Machine-learning estimates, not calculations

| compound | theory | work of separation [J m-2] |
|---|---|---|
| trivanadium silicide (110) on a HfIr₃(110) substrate | estimated r²SCAN+rVV10 | 7.07 |
| LaOS(111) on a tin disulfide (0001) substrate | estimated r²SCAN+rVV10 | 0.5 |